P4_2/mnm ZnF2(110)/I-42d CuInS2(110) by ML-r2SCAN+rVV10 with HSE06 band edges => band offset VBM(ZnF2) − VBM(CuInS2) -4.02 eV
Pnma NaMgF3(010)/P6_3/mmc AgAlO2(11-20) by ML-r2SCAN+rVV10 with HSE06 band edges => band offset VBM(NaMgF3) − VBM(AgAlO2) -3.88 eV
F-43m AlAs(110)/P2/c Lu2WO6(001) by ML-r2SCAN+rVV10 with HSE06 band edges => band offset VBM(AlAs) − VBM(Lu2WO6) 3.40 eV
P4_2/nmc ZrO2(101)/R-3c AlF3(01-12) by ML-r2SCAN+rVV10 with HSE06 band edges => band offset VBM(ZrO2) − VBM(AlF3) 3.72 eV